Neural-network predictions for possibly hypothetical materials (not simulated directly):

With ML-r²SCAN with HSE06 band edges, we obtain for Cu substituting for S (Cu_S) in Li2SO4 [Cmcm] (growth conditions most conducive to defect formation) (remark: further charges may be stable) a defect formation energy with EF halfway between the VBM and CBM of 1.98 eV.
Calculations on Cl on O's site in SrAsSiO4 [Cmcm] (in the growth that favours it most) with ML-r²SCAN with HSE06 band edges (remark: further charges may be stable) yield a defect formation energy with EF halfway between the VBM and CBM of 2.34 eV.
With an ML model of the study of a defect (r²SCAN+rVV10, against HSE06's band edges, with one trapped carrier's self-interaction removed), we obtain for Si substituting for Te (Si_Te) in ordered ZnTe0.5Se0.5 [R3m] (remark: further charges may be stable) a ΔEf of the defect at midgap under optimal growth conditions for its formation of 2.08 eV.
Calculations on a S-on-In antisite (S_In) in In5Bi3S12 [C2/m] (growth conditions most conducive to defect formation) with ML-r²SCAN with HSE06 band edges (remark: further charges may be stable) yield a defect formation energy with EF halfway between the VBM and CBM of 1.19 eV.
Calculations on a Sb-on-Sn antisite (Sb_Sn) in SnSb2Te4 [R3m] (growth conditions most conducive to defect formation) with ML-r²SCAN+rVV10 with HSE06 band edges (remark: further charges may be stable) yield a defect formation energy with EF halfway between the VBM and CBM of 0.22 eV.
Calculations on the O self-interstitial (O_i) in CaRaO2 [R-3m] with an ML model of the study of a defect (r²SCAN, against HSE06's band edges) (remark: further charges may be stable) yield a ΔEf of the defect at midgap under optimal growth conditions for its formation of 1.02 eV.
With an ML model of the study of a defect (r²SCAN, against HSE06's band edges), we obtain for an interstitial H atom (H_i) in AlHg2CuSe4 [I-4] (remark: further charges may be stable) a ΔEf of the defect at midgap under optimal growth conditions for its formation of 1.13 eV.
Calculations on Se substituting for O (Se_O) in MoScBaNaO6 [F-43m] (growth conditions most conducive to defect formation) with ML-r²SCAN with HSE06 band edges (remark: further charges may be stable) yield a defect formation energy with EF halfway between the VBM and CBM of 1.74 eV.
With ML-r²SCAN with HSE06 band edges, we obtain for Zr substituting for Sc (Zr_Sc) in TiSc2ZnO6 [R3] (growth conditions most conducive to defect formation) (remark: further charges may be stable) a defect formation energy with EF halfway between the VBM and CBM of -0.74 eV.
With ML-r²SCAN with HSE06 band edges, we obtain for N on O's site in Bi10Mo3O24 [C2] (in the growth that favours it most) (remark: further charges may be stable) a defect formation energy with EF halfway between the VBM and CBM of 2.49 eV.
With ML-r²SCAN with HSE06 band edges, we obtain for Zn on As's site in BeAs2 [C2/c] (in the growth that favours it most) (remark: further charges may be stable) a defect formation energy with EF halfway between the VBM and CBM of 2.14 eV.
With ML-r²SCAN with HSE06 band edges, we obtain for a samarium-on-copper substitution in Cu₂CdSiS₄ [Pmn2₁, no. 31] (in the growth that favours it most) (remark: further charges may be stable) a defect formation energy with EF halfway between the VBM and CBM of 3.16 eV.
With ML-r²SCAN with HSE06 band edges, we obtain for Cl substituting for O (Cl_O) in NbNaO2 [P63/mmc] (growth conditions most conducive to defect formation) (remark: further charges may be stable) a defect formation energy with EF halfway between the VBM and CBM of 3.48 eV.
Calculations on Mn substituting for Al (Mn_Al) in AlN [P63mc] with an ML model of the study of a defect (r²SCAN, against HSE06's band edges) (remark: further charges may be stable) yield a ΔEf of the defect at midgap under optimal growth conditions for its formation of 1.36 eV.
With an ML model of the study of a defect (r²SCAN, against HSE06's band edges, with one trapped carrier's self-interaction removed), we obtain for Zr substituting for La (Zr_La) in Mo2LaSbO9 [C2/c] (remark: further charges may be stable) a ΔEf of the defect at midgap under optimal growth conditions for its formation of 1.00 eV.
With an ML model of the study of a defect (r²SCAN+rVV10, against HSE06's band edges), we obtain for an interstitial Zn atom (Zn_i) in MgPTe3 [R-3] (remark: further charges may be stable) a ΔEf of the defect at midgap under optimal growth conditions for its formation of 1.66 eV.
With ML-r²SCAN with HSE06 band edges, we obtain for Ce substituting for La (Ce_La) in pyrochlore Zr2La2O7 (growth conditions most conducive to defect formation) (remark: further charges may be stable) a defect formation energy with EF halfway between the VBM and CBM of -0.03 eV.
With ML-r²SCAN with HSE06 band edges, we obtain for N substituting for S (N_S) in AgBS2 [I-42d] (growth conditions most conducive to defect formation) (remark: further charges may be stable) a defect formation energy with EF halfway between the VBM and CBM of 2.05 eV.
With ML-r²SCAN with HSE06 band edges, we obtain for a missing O atom (V_O) in Ta2ZnO6 [R3] (growth conditions most conducive to defect formation) (remark: further charges may be stable) a defect formation energy with EF halfway between the VBM and CBM of -0.30 eV.
Calculations on interstitial H in Bi4Cu4S9 [Pnma] (in the growth that favours it most) with ML-r²SCAN with HSE06 band edges (remark: further charges may be stable) yield a defect formation energy with EF halfway between the VBM and CBM of 1.02 eV.
With ML-r²SCAN with HSE06 band edges, we obtain for As substituting for P (As_P) in Ga2MgBa2P4 [C2/m] (growth conditions most conducive to defect formation) (remark: further charges may be stable) a defect formation energy with EF halfway between the VBM and CBM of 0.09 eV.
With an ML model of the study of a defect (r²SCAN+rVV10, against HSE06's band edges), we obtain for N substituting for S (N_S) in WS2 [P63/mmc] (remark: further charges may be stable) a ΔEf of the defect at midgap under optimal growth conditions for its formation of 0.86 eV.
Calculations on Mg substituting for Ac (Mg_Ac) in AcCl3 [P63/m] (growth conditions most conducive to defect formation) with ML-r²SCAN+rVV10 with HSE06 band edges (remark: further charges may be stable) yield a defect formation energy with EF halfway between the VBM and CBM of 1.16 eV.
With an ML model of the study of a defect (r²SCAN, against HSE06's band edges), we obtain for Sr substituting for Gd (Sr_Gd) in Gd2ZnGeN4 [I-42m] (remark: further charges may be stable) a ΔEf of the defect at midgap under optimal growth conditions for its formation of 0.99 eV.